Estimates from a network trained on simulations (not calculations)

Formula & Space group & Functional & Resistivity at 300 K [μΩ cm] \\
\hline
K2NpUPt2Se3S3 & Pma2 & ML-PBEsol with spin–orbit coupling & 109 \\